Properties predicted by machine learning for materials that may not exist (not calculations)

ML-r2SCAN meta-GGA gives GdFeAl₄Ge₂ in R3̄m a G-modulus of 61 GPa.
ML-r2SCAN+U predicts that Lu₈Ti₂Cr₂Sb₁₈O₄₅ in P2₁ has a G-modulus of 33.7 GPa.